Surrogate-model predictions

ML-r2SCAN+rVV10 run on P63/mmc MnSb(10-10) on Pm-3m CsAu(110) (remark: this method failed a lab check: work of separation) finished: work of separation = 0.75 J/m²
ML-r2SCAN+rVV10 run on I41md TaP(001) on Pnma Co2Si(001) finished: work of separation = 4.62 J/m²
ML-r2SCAN+rVV10 run on Fm-3m NbN(100) on Pm-3m Sc3InN(110) finished: work of separation = 1.94 J/m²
ML-r2SCAN+rVV10 run on AlB2-type YbSi2(10-11) on top of L21 Co2FeAl(110) finished: work of separation = 3.14 J/m²
ML-r2SCAN+rVV10 run on hexagonal WC(10-11) on top of tetragonal BiOBr(001) (remark: this method failed a lab check: work of separation) finished: work of separation = 0.91 J/m²
ML-r2SCAN+rVV10 run on TaN(10-10) (P-6m2) on top of rutile IrO2(110) finished: work of separation = 1.79 J/m²
ML-r2SCAN+rVV10 run on monoclinic HfSe3(10-1) on top of cubic Xe(110) finished: work of separation = 0.15 J/m²
ML-r2SCAN+rVV10 run on orthorhombic Au2O3(010) on top of orthorhombic Ta3N5(001) finished: work of separation = 3.49 J/m²
ML-r2SCAN+rVV10 run on hexagonal Tm(10-10) on top of cubic CoGa(111) finished: work of separation = 4.09 J/m²
ML-r2SCAN+rVV10 run on P63/mmc Sr(0001) on Fd-3m YIr2(100) finished: work of separation = 2.45 J/m²
ML-r2SCAN+rVV10 run on P-3m1 PtTe2(0001) on P63/mmc ScTe(10-13) finished: work of separation = 1.42 J/m²
ML-r2SCAN+rVV10 run on fcc Cu(110) on top of stannite Ag2ZnSnS4(103) (remark: this method failed a lab check: work of separation) finished: work of separation = 1.79 J/m²
ML-r2SCAN+rVV10 run on α2-Ti3Al(10-10) on top of orthorhombic FeSe2(001) (remark: this method failed a lab check: work of separation) finished: work of separation = 3.88 J/m²
ML-r2SCAN+rVV10 run on I4/mmm NbPd3(112) on Fd-3m LiGa(111) finished: work of separation = 2.13 J/m²
ML-r2SCAN+rVV10 run on P21/m MoTe2(001) on P42/nmc HfO2(100) (remark: this method failed a lab check: work of separation) finished: work of separation = 0.44 J/m²
ML-r2SCAN+rVV10 run on W2B(101)–Li(110) interface (remark: this method has passed no lab check, and failed one on pairs that react) finished: work of separation = 2.6 J/m²
ML-r2SCAN+rVV10 run on orthorhombic MoO3(100) on top of X1-La2SiO5(100) finished: work of separation = 0.49 J/m²
ML-r2SCAN+rVV10 run on anti-ThCr2Si2-type Gd2BiO2(103) on top of tetragonal InGaP2(100) [zincblende (110)] (remark: this method failed a lab check: work of separation) finished: work of separation = 0.89 J/m²
ML-r2SCAN+rVV10 run on orthorhombic VB(010) on top of tetragonal V3B2(110) finished: work of separation = 5.51 J/m²
ML-r2SCAN+rVV10 run on cubic Nb3Al2C(100) on top of fcc Pt(100) finished: work of separation = 5.56 J/m²
ML-r2SCAN+rVV10 run on HfSi(210)–Co(0001) interface (remark: this method has passed no lab check, and failed one on pairs that react) finished: work of separation = 3.79 J/m²
ML-r2SCAN+rVV10 run on P4/mmm TiAl(110) on R3m BaTiO3(11-20) (remark: this method failed a lab check: work of separation) finished: work of separation = 1.58 J/m²
ML-r2SCAN+rVV10 run on I4/mmm In(101) on Pm-3m ScF3(110) (remark: this method failed a lab check: work of separation) finished: work of separation = 0.26 J/m²
ML-r2SCAN+rVV10 run on Pm-3m ThRh3(100) on F-43m CdS(100) (remark: this method failed a lab check: work of separation) finished: work of separation = 3.32 J/m²